{"formula": "Co3Cr4O24Ta6", "sg": "P-1, No. 2", "xc": "ML-r²SCAN+U", "effective mass of a hole (m*_h) [m_0]": 10.5}
{"formula": "Hf3O12Sr4Zr", "sg": "P-1, No. 2", "xc": "ML-r2SCAN", "effective mass of a hole (m*_h) [m_0]": 3.7}
{"formula": "CaF12Mn4Sn", "sg": "Pccm, No. 49", "xc": "ML-r²SCAN+U", "effective mass of a hole (m*_h) [m_0]": 10.0}
{"formula": "ClLaS", "sg": "Pmmn, No. 59", "xc": "ML-r²SCAN+rVV10", "effective mass of a hole (m*_h) [m_0]": 1.41}
{"formula": "Zn2TeS", "sg": "P-4m2", "xc": "ML-r²SCAN+rVV10", "effective mass of a hole (m*_h) [m_0]": 0.49}
{"formula": "F6K2MgNi", "sg": "P4/mmm, No. 123", "xc": "ML-r²SCAN+U", "effective mass of a hole (m*_h) [m_0]": 12.3}
{"formula": "Ge3S6Sc2Si2Te4", "sg": "P-4m2, No. 115", "xc": "ML-r²SCAN+rVV10", "effective mass of a hole (m*_h) [m_0]": 0.67}
{"formula": "AgB4Li3Mg4O12", "sg": "Cmc2_1, No. 36", "xc": "ML-r2SCAN", "effective mass of a hole (m*_h) [m_0]": 9.8}